Machine-learning estimates, not calculations

[ML-hybrid DFT (HSE06)] zinc monoxide (ZnO), pair made of a Co interstitial defect and a Si atom occupying a Zn lattice site: association energy (positive means attraction) for Si_Zn⁺² + Coᵢ⁺¹ ⇌ (Si_Zn-Coᵢ)⁺³ = -1.23 eV
[estimated hybrid DFT (HSE06)] baddeleyite-type hafnium(IV) oxide, pair made of an O self-interstitial and a Ba atom occupying a Hf lattice site: association energy (positive means attraction) for Fermi energy at the conduction band edge = 0.04 eV
[ML-hybrid DFT (HSE06)] beta-Si3N4 [P63/m], Ba on Si's site next to interstitial K: association energy (positive means attraction) for neutral pair from neutral constituents = 5.04 eV
[estimated hybrid DFT (HSE06)] 4H-carborundum, pair made of a K interstitial defect and a C self-interstitial: association energy (positive means attraction) for Cᵢ⁻¹ + Kᵢ⁺¹ ⇌ (Cᵢ-Kᵢ)⁰ = 1.4 eV
[surrogate hybrid DFT (HSE06)] sapphire (aluminum(III) oxide), pair made of a F interstitial defect and a C interstitial defect (remark: shallow levels aren't counted): (0/−1) thermodynamic transition level below the conduction band edge = 3.71 eV
[surrogate hybrid DFT (HSE06)] zirconium(IV) oxide (ZrO₂) [P4₂/nmc, No. 137], migration of the Ru interstitial, tetragonal, charge state 0: migration barrier = 1.68 eV
[ML-predicted hybrid DFT (HSE06)] β-gallium sesquioxide [C2/m, No. 12], pair made of a vanadium interstitial defect and a Zn atom occupying a Ga lattice site: association energy (positive means attraction) for neutral pair from neutral constituents = 3.72 eV